Approximate values from a learned model for real and hypothetical materials.

With ML-r2SCAN+rVV10, we obtain for hexagonal Co(0001)/tetragonal TiAl(101) (remark: this method failed a lab check) a W_sep of 4.47 J/m².
Calculations on Pmmn Cu3Sn(021) on P63/mmc InGaO3(0001) with ML-r2SCAN+rVV10 (remark: this method failed a lab check) yield a W_sep of 0.93 J/m².
Calculations on cubic LaCd(110)/rhombohedral KErTe2(10-14) with ML-r2SCAN+rVV10 (remark: this method failed a lab check) yield a W_sep of 0.83 J/m².
Calculations on tetragonal Zr9S2(001)/β′-TaRu(101) with ML-r2SCAN+rVV10 (remark: this method failed a lab check) yield a W_sep of 4.14 J/m².
Calculations on orthorhombic Y3TaO7(110)/trigonal Sb2Te(0001) with ML-r2SCAN+rVV10 (remark: this method failed a lab check) yield a W_sep of 0.48 J/m².
Calculations on C2/c Y2SiO5(10-1) on F-43m GaSb(110) with ML-r2SCAN+rVV10 (remark: this method failed a lab check) yield a W_sep of 0.59 J/m².
Calculations on trigonal SrMg2Bi2(0001)/cubic ZnSe(110) with ML-r2SCAN+rVV10 (remark: this method failed a lab check) yield a W_sep of 0.52 J/m².
Calculations on face-centered cubic Ag(111)/cubic Cs2SnCl6(100) with ML-r2SCAN+rVV10 (remark: this method failed a lab check) yield a W_sep of 0.19 J/m².
Calculations on tetragonal CuMnAs(100)/trigonal MgBr2(0001) with ML-r2SCAN+rVV10 (remark: this method failed a lab check) yield a W_sep of 0.26 J/m².
Calculations on tetragonal NbO2(101)/TiO2(100) (P42/mnm) with ML-r2SCAN+rVV10 (remark: this method failed a lab check) yield a W_sep of 1.42 J/m².
With ML-r2SCAN+rVV10, we obtain for trigonal Ta2C(0001)/tetragonal Nb5Se4(100), fit 2 (remark: this method failed a lab check) a W_sep of 2.35 J/m².
With ML-r2SCAN+rVV10, we obtain for Fm-3m LiCl(100) on I-42d CdSiAs2(101) (remark: this method failed a lab check) a W_sep of 0.19 J/m².